Estimates for ideal, clean interfaces

We ran estimated r2SCAN+rVV10 on ZrS2 (0001) [P-3m1]/Te2O5 (10-1) [P21] and found that its work of separation is 0.24 J/m².
When P21/m TaSe3(10-2) on Pnma Co2Si(100) is calculated with estimated r2SCAN+rVV10, the work of separation is 2.44 J/m².
We ran estimated r2SCAN+rVV10 on P-3m1 Ni2In3(0001) on P63mc CdSe(0001)A (remark: this method failed a lab check: work of separation) and found that its work of separation is 1.55 J/m².
When Ac (111) [Fm-3m]/CrGeTe3 (0001) [R-3] is calculated with estimated r2SCAN+rVV10 (remark: this method failed a lab check: work of separation), the work of separation is 1.47 J/m².
We ran estimated r2SCAN+rVV10 on PtF4 (100) [Fdd2]/MoS2 (0001) [R3m] and found that its work of separation is 0.49 J/m².
We ran estimated r2SCAN+rVV10 on Zr5Al3C (0001) [P63/mcm]/RuB2 (100) [Pmmn] and found that its work of separation is 3.94 J/m².
We ran estimated r2SCAN+rVV10 on MgGeP2 (100) [I-42d]/AlN (10-10) [P63mc] and found that its work of separation is 1.68 J/m².
We ran estimated r2SCAN+rVV10 on Fm-3m TiC(100) on Fm-3m LaTe(100) and found that its work of separation is 1.39 J/m².
We ran estimated r2SCAN+rVV10 on Co2Al9 (001) [P21/c]/NiAs (10-10) [P63/mmc] and found that its work of separation is 2.09 J/m².
When KHoS2 (10-14) [R-3m]/YSF (10-10) [P63/mmc] is calculated with estimated r2SCAN+rVV10, the work of separation is 0.53 J/m².
We ran estimated r2SCAN+rVV10 on P63/mmc Nb2GaC(0001) on Cmcm YSi(001) and found that its work of separation is 3.11 J/m².
We ran estimated r2SCAN+rVV10 on VTc (100) [Pm-3m]/Sc2O3 (100) [Ia-3] (remark: this method failed a lab check: work of separation) and found that its work of separation is 1.73 J/m².
When P6/mmm YCu5(10-10) on Ibam Ti6Ge5(010) is calculated with estimated r2SCAN+rVV10, the work of separation is 2.68 J/m².
When Hf2Si (101) [I4/mcm]/YRh2 (100) [Fd-3m] is calculated with estimated r2SCAN+rVV10, the work of separation is 4.1 J/m².
When Ti3AlN (100) [Pm-3m]/TaNi3 (001) [Pmmn] is calculated with estimated r2SCAN+rVV10, the work of separation is 3.99 J/m².
We ran estimated r2SCAN+rVV10 on P63/mmc Pt2B(0001) on P63/mmc Na3P(10-10) (remark: this method failed a lab check: work of separation) and found that its work of separation is 1.11 J/m².
When FeAl3Si2 (100) [Pbcn]/BeSiN2 (100) [Pna21] is calculated with estimated r2SCAN+rVV10 (remark: this method failed a lab check: work of separation), the work of separation is 2.63 J/m².
We ran estimated r2SCAN+rVV10 on Y2BiO2 (001) [I4/mmm]/Si3Ge (110) [P-4m2] [diamond structure (100)] (remark: this method failed a lab check: work of separation) and found that its work of separation is 2.49 J/m².
We ran estimated r2SCAN+rVV10 on Fm-3m YSe(100) on P63/mmc Ti2AlN(0001) and found that its work of separation is 2.17 J/m².
We ran estimated r2SCAN+rVV10 on YGa2 (0001) [P6/mmm]/GeS (001) [Pnma] (remark: this method failed a lab check: work of separation) and found that its work of separation is 2.48 J/m².
When P63/mmc AuSn(10-11) on P4/mbm Mo3B2(100) is calculated with estimated r2SCAN+rVV10, the work of separation is 3.04 J/m².
When P63/mmc V2GaC(0001) on Fm-3m LaSb(100) is calculated with estimated r2SCAN+rVV10, the work of separation is 2.51 J/m².
When Ce (001) in contact with TaN (001) (rock salt structure) is calculated with estimated r2SCAN+rVV10 (remark: this method has passed no lab check, and failed one on pairs that react), the work of separation is 2.19 J/m².
We ran estimated r2SCAN+rVV10 on Fm-3m Ni(110) on I4/m Ti5Te4(100) and found that its work of separation is 2 J/m².